At the ML-HSE06 level, a C substitutional on P (CP) in Ag3Sn2Si3P6 (I-43m) (remark: further charges may be stable) shows a transition level above valence band (0/-1) of 0.03 eV.
According to ML-HSE06, N on O's site in Ag4SiO4 (P42/n) (remark: further charges may be stable) has a transition level above valence band (0/-1) of 1.13 eV.
At the ML-DD-RSH-CAM level, antisite Zn on the S sublattice (ZnS) in ordered Mg0.5Zn0.5S (Pmc21) (remark: further charges may be stable) shows a transition level above valence band (0/-1) of 4.10 eV.
According to ML-HSE06, an Ac substitutional on Hg (AcHg) in KHoHgTe3 (Cmcm) (remark: further charges may be stable; 4f levels left out) has a transition level above valence band (0/-1) of 1.46 eV.
At the ML-r2SCAN+rVV10 with HSE06 band edges level, a Li substitutional on Cd (LiCd) in CsTmCdTe3 (Cmcm) (remark: further charges may be stable; 4f levels left out) shows a transition level above valence band (0/-1) of 0.11 eV.
At the ML-HSE06 level, N on O's site in Bi6SO12 (R-3) (remark: further charges may be stable) shows a transition level above valence band (0/-1) of 1.13 eV.
At the ML-r2SCAN with HSE06 band edges level, a Si substitutional on As (SiAs) in clinosafflorite (CoAs2) (remark: further charges may be stable) shows a transition level above valence band (0/-1) of 0.00 eV.
At the ML-r2SCAN with HSE06 band edges level, Si on Al's site in TlAlGeS3 (P21/m) (remark: further charges may be stable) shows a transition level above valence band (0/-1) of 0.92 eV.
At the ML-r2SCAN with HSE06 band edges level, a N substitutional on O (NO) in AlPO4 (P3121) (remark: further charges may be stable) shows a transition level above valence band (0/-1) of 3.68 eV.
At the ML-HSE06 level, an O substitutional on Se (OSe) in TeSe (P1) (remark: further charges may be stable) shows a transition level above valence band (0/-1) of 0.74 eV.
According to ML-r2SCAN with HSE06 band edges, a Si substitutional on Al (SiAl) in Al3Te5 (P21/c) (remark: further charges may be stable) has a transition level above valence band (0/-1) of 1.23 eV.
According to ML-HSE06, a Mg substitutional on Bi (MgBi) in BiGa3O6 (Cmc21) (remark: further charges may be stable) has a transition level above valence band (0/-1) of 0.80 eV.
At the ML-HSE06 level, a F substitutional on Se (FSe) in Ta2Ni3Se8 (Pbam) (remark: further charges may be stable) shows a transition level above valence band (0/-1) of 1.05 eV.
At the ML-r2SCAN+rVV10 with HSE06 band edges level, the Sr vacancy (VSr) in SrSe2 (I4/mcm) (remark: further charges may be stable) shows a transition level above valence band (0/-1) of 0.11 eV.
At the ML-r2SCAN with HSE06 band edges level, a Mg substitutional on Lu (MgLu) in Lu2Zn2O5 (P42/m) (remark: further charges may be stable) shows a transition level above valence band (0/-1) of 0.88 eV.
According to ML-HSE06, a Ni substitutional on Mg (NiMg) in MgTiO3 (R-3) (remark: further charges may be stable) has a transition level above valence band (0/-1) of 4.71 eV.